Machine-learning estimates, not calculations

| Formula | Space group | Case | Method | Remark | Result |
|---|---|---|---|---|---|
| 4H-SiC | P63mc | Pd on Si's site next to Si on C's site | ML-predicted HSE06 | shallow levels aren't counted | transition level above valence band (-1/-2) 2.69 eV |
| HfO2 | - | Fe_int^+3, monoclinic | surrogate r2SCAN | - | activation energy for migration 3.34 eV |
| orthorhombic Si2N2O | - | carbon substituting for nitrogen paired with phosphorus substituting for oxygen | surrogate HSE06 | - | complex binding energy with E_F at the valence band's top 1.58 eV |
| HfSiO4 | I41/amd | 0 state of Mo(i), zircon-type | estimated HSE06 | - | migration barrier 0.95 eV |
| bulk 2H-MoS2 | - | In in interstitial configuration [+3] | estimated r2SCAN | - | hopping barrier for long-range diffusion 1.22 eV |
| rutile SnO2 | P42/mnm | vacancy on the O sublattice in the first coordination shell of Be at a site normally held by Sn | surrogate HSE06 | shallow levels aren't counted | transition level for +2/+1 relative to the VBM 0.41 eV |
| rock-salt MgO | - | Cl_i interstitial paired with an oxygen atom at an interstitial site | ML-predicted HSE06 | - | stabilization energy of the pair in Cl_i(0) + O_i(0) → Cl_i–O_i(0) 0.43 eV |
| wurtzite GaN | P63mc | La on Ga's site next to Mn on Ga's site | ML-estimated HSE06 | - | binding energy (positive if they attract) (La_Ga(0) + Mn_Ga(-1) → La_Ga–Mn_Ga(-1)) 0.14 eV |
| HfZrO4 | Pc | Hf on O's site next to Sc on Hf's site, an ordered alloy | ML-estimated HSE06 | - | binding energy for E_F pinned at mid-gap 1.44 eV |
| anatase (TiO2) | - | Mg on the Ti sublattice paired with the In_Ti substitutional defect at nearest-neighbour distance | ML-HSE06 | - | energy released by the reaction In_Ti(-1) + Mg_Ti(+1) → In_Ti–Mg_Ti(0) 0.44 eV |
| crystalline InGaZnO4, with Ga and Zn ordered in rows | - | complex of one O atom in place of a host Zn atom and one Be atom in place of a host Zn atom at nearest-neighbour separation | estimated HSE06 | - | binding energy at E_F = mid-gap 0.48 eV |
| rhombohedral LaAlO3 | - | single Zr atom replacing Al adjacent to the K_i defect | surrogate HSE06 | shallow levels aren't counted | ε(+2/0) referenced to the valence band edge 5.31 eV |
| beta-Ga2O3 | C2/m | Mo_Ga-Cu_i complex | estimated HSE06 | shallow levels aren't counted | +2/+1 level, VBM-referenced 2.75 eV |
| monoclinic ZrO2 | - | Ga on O's site next to interstitial O | surrogate HSE06 | - | stabilization energy of the pair in Ga_O(-2) + O_i(-2) → Ga_O–O_i(-4) -0.15 eV |
| alpha-quartz SiO2 | P3221 | nearest-neighbour pair of Al at a site normally held by Si and the Se_O substitutional defect | surrogate HSE06 | shallow levels aren't counted | position of the 0/-1 level above the VBM 3.23 eV |
| zinc-blende InP | F-43m | nearest-neighbour pair of Zn occupying one In site and substitutional Ti on the In site | ML-estimated HSE06 | shallow levels aren't counted | 0/-1 transition level relative to the CBM (downward) 0.03 eV |
| diamond (C) | - | B at a substitutional site next to vanadium at an interstitial site | surrogate hybrid DFT (HSE06) | - | pair binding energy for B_C′ + vanadium_i^{×} → (B_C-vanadium_i)′ (positive means attraction) 0.39 eV |
| wurtzite AlN | - | Lu atom occupying an Al site next to Ta on the Al site | ML-estimated HSE06 | - | charge-neutral pair binding energy 0.44 eV |
| silicon | - | V_Si vacancy paired with a N_i interstitial | estimated HSE06 | - | charge-conserving binding energy for v_Si(0) + N_i(+1) → v_Si–N_i(+1) 2.62 eV |
| α-Al2O3 | - | one Li atom in place of a host Al atom in the first coordination shell of the Zr-on-Al substitution | surrogate HSE06 | shallow levels aren't counted | +1/0 transition level relative to the CBM (downward) 7.26 eV |
| Mo | Im-3m | vacancy-mediated Nb diffusion, bcc, on Mo's site, paired with a vacancy of Mo | ML-predicted r2SCAN | - | rate-limiting migration barrier 1.5 eV |
| zinc-blende CdTe | - | C on Cd's site next to a vacancy of Cd | surrogate HSE06 | - | binding energy when E_F lies at the conduction band's bottom 0.28 eV |
| SnO | - | interstitial Hf atoms in charge state +1, tetragonal | ML-predicted r2SCAN | - | migration barrier 1.24 eV |
| GaP | F-43m | migration of interstitial F, zinc-blende, charge +1 | estimated HSE06 | - | hopping barrier for long-range diffusion 1.96 eV |
| Cu2O | Pn-3m | interstitial P diffusion, cuprite, charge +5 | ML-predicted r2SCAN | - | migration enthalpy 1.67 eV |
| wurtzite ZnO | - | C_O-V_O pair | surrogate HSE06 | - | binding energy of the +4 complex -1.16 eV |
| bixbyite In2O3 | - | S on O's site next to interstitial Co | ML-estimated HSE06 | shallow levels aren't counted | +4/+2 ionization level above the VBM 0.94 eV |
| Y3Al5O12 | Ia-3d | tin migration by the interstitial mechanism, garnet, charge 0 | ML-predicted r2SCAN | - | migration enthalpy 0.7 eV |
| bixbyite Sc2O3 | - | C in place of one O atom next to an extra, interstitial Mn atom | ML-predicted HSE06 | - | pair binding energy for a Fermi level at the conduction band's bottom 0.14 eV |
| h-BN | P63/mmc | Cu at a B site next to a K interstitial | estimated HSE06 | - | neutral-state association energy 5.84 eV |
| cubic Y2O3 | - | extra, interstitial Co atom beside Cd on the Y site | ML-estimated HSE06 | shallow levels aren't counted | +2/+1 level relative to the VBM 1.16 eV |
| orthorhombic YF3 | - | Cr on interstitial sites with charge 0 | ML-predicted HSE06 | - | migration energy 0.82 eV |